Calculated results with some random noise added

formula  symmetry  case  method  remark  result
AlN (aluminum nitride)  -  substitutional silicon impurity at the aluminum site neighboring a substitutional gallium impurity at the aluminum site  approximate HSE  -  pair binding energy (E_F at the VBM, isolated defects minus complex) 0.18 eV
α-quartz germanium dioxide  P3121, trigonal  magnesium interstitial migration, q=+2  approximate HSE  -  E_mig along [0 0 1] 0.03 eV
4H-silicon carbide  P63mc, hexagonal  substitutional chlorine impurity at the carbon site neighboring a substitutional arsenic impurity at the silicon site  approximate HSE  -  trap level E_t − E_v (+/0) 2.16 eV
monoclinic HfO2  P21/c  Lu on Hf's site next to interstitial Li  approximate HSE  some electrons of Lu_Hf–Li_i(-1) may be the host's own; some electrons of Lu_Hf–Li_i(-2) may be the host's own  trap depth E_c − E_t (−/2−) 0.18 eV